Machine-learning estimates, not calculations

## Cmcm Zr3AlN(021) on Fm-3m Ag(110)
ML-predicted r2SCAN+rVV10 results
work of separation: 2.57 J/m²

## TiSb₂(101) [I4/mcm] on a Mg(10-10) [P6₃/mmc] substrate
ML-predicted r2SCAN+rVV10 results
work of separation: 1.37 J/m²